Estimates for ideal, clean interfaces

With ML-estimated r²SCAN+rVV10, we obtain for a Ba2OTe (001)/CaTiO3 (010) stack an ideal work of separation (W_sep) of 0.55 J/m².

Calculations on P63/mcm Sc5Ge3(10-11) on Pm-3m MgAg(111) with ML-estimated r²SCAN+rVV10 yield an ideal work of separation (W_sep) of 2.11 J/m².

With ML-estimated r²SCAN+rVV10, we obtain for P-6m2 MoP(0001) on Fddd Sc2Te3(001) (remark: this method failed a lab check: work of separation) an ideal work of separation (W_sep) of 1.89 J/m².

With ML-estimated r²SCAN+rVV10, we obtain for Fd-3m Si(100) on P-4m2 Si3Ge(110) [diamond structure (100)] an ideal work of separation (W_sep) of 1.93 J/m².

With ML-estimated r²SCAN+rVV10, we obtain for R-3m Bi4Se3(0001) on Pm-3m ZrIr3(111) an ideal work of separation (W_sep) of 2.18 J/m².

Calculations on Fm-3m Co2MnSi(111) on P-3m1 MgO2H2(0001) with ML-estimated r²SCAN+rVV10 (remark: this method failed a lab check: work of separation) yield an ideal work of separation (W_sep) of 0.66 J/m².

With ML-estimated r²SCAN+rVV10, we obtain for a tetragonal GeO2 (101)/Mg2Si (111) stack an ideal work of separation (W_sep) of 1.74 J/m².

With ML-estimated r²SCAN+rVV10, we obtain for P-3m1 NiTe2(0001) on F-43m GaP(111)B (remark: this method failed a lab check: work of separation) an ideal work of separation (W_sep) of 0.56 J/m².

Calculations on P4/mbm Ta3B2(100) on I4/m Ti5Se4(110) with ML-estimated r²SCAN+rVV10 yield an ideal work of separation (W_sep) of 1.91 J/m².

Calculations on a β-Co (100)/InPO4 (010) stack with ML-estimated r²SCAN+rVV10 (remark: this method failed a lab check: work of separation) yield an ideal work of separation (W_sep) of 1.16 J/m².

Calculations on an YCo5 (10-10)/Na (110) stack with ML-estimated r²SCAN+rVV10 yield an ideal work of separation (W_sep) of 1.74 J/m².

With ML-estimated r²SCAN+rVV10, we obtain for a Sn (101)/Ta5B6 (111) stack an ideal work of separation (W_sep) of 2.64 J/m².